Estimates for ideal, clean interfaces

formula  method  remark  work of separation [J/m²]
hexagonal Tc(10-11) on top of hexagonal CdSe(10-10)  estimated r2SCAN+rVV10  this method failed a lab check: work of separation  1.8
orthorhombic perovskite YScO3(001) on top of tetragonal Sr3Ti2O7(001)  estimated r2SCAN+rVV10  -  1.1
monoclinic Ca3V2O8(201) on top of tetragonal Bi2O2Se(112)  estimated r2SCAN+rVV10  -  0.6
P-6m2 NbN(10-10) on Cmc21 Cs2Se3(010)  estimated r2SCAN+rVV10  this method failed a lab check: work of separation  0.5
CsCl-type HoRh(100) on top of monoclinic Nb2Se(001)  estimated r2SCAN+rVV10  -  2.5
P4/mmm TiAl(101) on Aea2 Si2CN4(100)  estimated r2SCAN+rVV10  this method failed a lab check: work of separation  2
orthorhombic Pd7Se4(010) on top of tetragonal Nb3Si2(100)  estimated r2SCAN+rVV10  -  3.8
Nowotny–Juza LiZnP(110) on top of cubic Rb2Se(110)  estimated r2SCAN+rVV10  -  0.6